ML-HSE06 + spin-orbit coupling gives In$_{0.6875}$Al$_{0.25}$Ga$_{0.0625}$As/In$_{0.8125}$Ga$_{0.1875}$As$_{0.0625}$P$_{0.9375}$ on a (001) ZnSe$_{0.9375}$Te$_{0.0625}$ substrate (remark: this method failed a lab check) a band offset CBM(In$_{0.8125}$Ga$_{0.1875}$As$_{0.0625}$P$_{0.9375}$) − CBM(In$_{0.6875}$Al$_{0.25}$Ga$_{0.0625}$As) of 0.1 eV.

ML-r2SCAN, quasi-harmonic to first order predicts that tetragonal Nb$_3$WMo (I4mm) has a mean linear thermal expansion coefficient at 300 K from r2SCAN of 6 ×10⁻⁶ K⁻¹.

ML-r2SCAN+rVV10 predicts that 1L MoTe$_2$ supported on ZrSiS has a W$_{ad}$ (unrelaxed) of 0.3 J/m².

ML-r2SCAN+rVV10 with HSE06 band edges predicts that P4mm BaTiO$_3$(100) on a P6$_3$mc BeO(10$\bar{1}$0) substrate has a band offset VBM(BaTiO$_3$) − VBM(BeO) of 0.7 eV.

an ML model of the study of adsorption in HSE06+D4 (starting from r2SCAN's structures) predicts that a (112) slab of tetragonal ScCdSn (I4/mmm) has an E$_{ads}$ of CO (HSE06+D4) of -1.2 eV.

ML-DFT-r2SCAN predicts that Ti4Co7Ge6 (Im-3m) has a direction-averaged coefficient of linear thermal expansion (CLTE) at 300 K of 10 ×10⁻⁶ K⁻¹.

ML-r2SCAN+rVV10 gives a (001) slab of monoclinic PtTeI$_2$ (P2$_1$/m) an ionisation energy of 5.8 eV.

ML-DFT-r2SCAN predicts that Ca6Ga2O8(NH2)F (C2) has a predicted VBM–CBM gap of 4.1 eV.